Predictions of a model fitted to DFT for known or invented materials (not calculations)

When CrAl3 [C2/m] is calculated with ML-r²SCAN, the L* value is 81. When RbAsSeO6 [P312] is calculated with ML-HSE, the estimated smallest direct gap is 4.9 eV.